Machine-learning estimates, not calculations

{"compound": "TiB₂(101̄2)/FeAl₆(100)", "method": "ML-estimated r2SCAN+rVV10", "W_sep [J/m²]": 3.35}
{"compound": "Ni₂Si(100)/BaMg₂As₂(0001)", "method": "ML-estimated r2SCAN+rVV10", "remark": "this method failed a lab check: work of separation", "W_sep [J/m²]": 2.03}
{"compound": "Pm-3m MgPd(100) on Pm-3n W(100)", "method": "ML-estimated r2SCAN+rVV10", "W_sep [J/m²]": 4.29}
{"compound": "MgB₂(0001)/ZrGe(001)", "method": "ML-estimated r2SCAN+rVV10", "W_sep [J/m²]": 3.39}
{"compound": "Fm-3m CaF2(110) on Pm-3m KMgH3(110)", "method": "ML-estimated r2SCAN+rVV10", "W_sep [J/m²]": 0.71}
{"compound": "P63/mmc Dy(0001) on Fd-3m LaRh2(111)", "method": "ML-estimated r2SCAN+rVV10", "W_sep [J/m²]": 2.83}
{"compound": "Pt₃Si(111̄)/SrTiO₃(100)", "method": "ML-estimated r2SCAN+rVV10", "remark": "this method failed a lab check: work of separation", "W_sep [J/m²]": 1.47}
{"compound": "TiN(001) on Ta2O5(110) (B-type pentoxide structure)", "method": "ML-estimated r2SCAN+rVV10", "remark": "this method failed a lab check: a work of adhesion's change between two substrates", "W_sep [J/m²]": 1.56}
{"compound": "RuO₂(100)/Cu(100)", "method": "ML-estimated r2SCAN+rVV10", "W_sep [J/m²]": 2.01}
{"compound": "Fm-3m Pd(110) on Pm-3n Mo3Ge(100)", "method": "ML-estimated r2SCAN+rVV10", "W_sep [J/m²]": 4.79}
{"compound": "Pm-3m MgAu(100) on P63/mcm Zr5Al3C(10-10)", "method": "ML-estimated r2SCAN+rVV10", "W_sep [J/m²]": 2.95}
{"compound": "P-3m1 HfTe2(0001) on Pm-3m Sc3InN(111)", "method": "ML-estimated r2SCAN+rVV10", "W_sep [J/m²]": 1.1}
{"compound": "Fm-3m Ag(100) on P-3m1 TiS2(0001)", "method": "ML-estimated r2SCAN+rVV10", "remark": "this method failed a lab check: work of separation", "W_sep [J/m²]": 1.23}
{"compound": "hexagonal C(0001)/Mo(111)", "method": "ML-estimated r2SCAN+rVV10", "W_sep [J/m²]": 1.1}
{"compound": "Pm-3m MgAu(111) on R-3m RbLuS2(10-14)", "method": "ML-estimated r2SCAN+rVV10", "remark": "this method failed a lab check: work of separation", "W_sep [J/m²]": 0.75}
{"compound": "YI₃(0001)/cubic ZrO₂(111)", "method": "ML-estimated r2SCAN+rVV10", "W_sep [J/m²]": 0.31}
{"compound": "K₂Te(110)/TiPtGe(110)", "method": "ML-estimated r2SCAN+rVV10", "W_sep [J/m²]": 1.09}
{"compound": "Mn₂Au(001)/Lu₂Ti₂O₇(100)", "method": "ML-estimated r2SCAN+rVV10", "remark": "this method failed a lab check: work of separation", "W_sep [J/m²]": 1.41}
{"compound": "Fm-3m PbS(100) on Immm LiC(112)", "method": "ML-estimated r2SCAN+rVV10", "W_sep [J/m²]": 0.59}
{"compound": "Al(001) on top of orthorhombic perovskite-structured LaInO₃(010)", "method": "ML-estimated r2SCAN+rVV10", "remark": "this method failed a lab check: a work of adhesion's change between two substrates", "W_sep [J/m²]": 2.94}
{"compound": "Nb₃Au(111)/Ti₅Si₃(0001)", "method": "ML-estimated r2SCAN+rVV10", "W_sep [J/m²]": 4.45}
{"compound": "CaBr₂(100)/SrZnO₂(101)", "method": "ML-estimated r2SCAN+rVV10", "W_sep [J/m²]": 0.33}
{"compound": "Cmcm Hf3AlN(001) on Fm-3m Cu(100)", "method": "ML-estimated r2SCAN+rVV10", "W_sep [J/m²]": 3.31}
{"compound": "Ta₃N₅(001)/ScNiBi(110)", "method": "ML-estimated r2SCAN+rVV10", "W_sep [J/m²]": 1.85}
{"compound": "Pd(100)/NiTe₂(0001)", "method": "ML-estimated r2SCAN+rVV10", "W_sep [J/m²]": 2.42}
{"compound": "Cu₂SnTe₃(010)/GeS(100)", "method": "ML-estimated r2SCAN+rVV10", "remark": "this method failed a lab check: work of separation", "W_sep [J/m²]": 0.3}
{"compound": "Ibam Ti6Ge5(010) on R-3c LaCuO3(01-12)", "method": "ML-estimated r2SCAN+rVV10", "W_sep [J/m²]": 5.79}
{"compound": "PrOBr(001)/cubic C(100)", "method": "ML-estimated r2SCAN+rVV10", "W_sep [J/m²]": 0.53}
{"compound": "Zr(0001) on YVO4(100) (zircon structure)", "method": "ML-estimated r2SCAN+rVV10", "remark": "this method failed a lab check: a work of adhesion's change between two substrates", "W_sep [J/m²]": 2.32}
{"compound": "IrO₂(100)/ThIr₅(0001)", "method": "ML-estimated r2SCAN+rVV10", "W_sep [J/m²]": 3.89}
{"compound": "Fd-3m HfW2(100) on Fm-3m Rh(100)", "method": "ML-estimated r2SCAN+rVV10", "W_sep [J/m²]": 6.12}
{"compound": "Mg₂PN₃(100)/CdSnAs₂(110)", "method": "ML-estimated r2SCAN+rVV10", "W_sep [J/m²]": 0.58}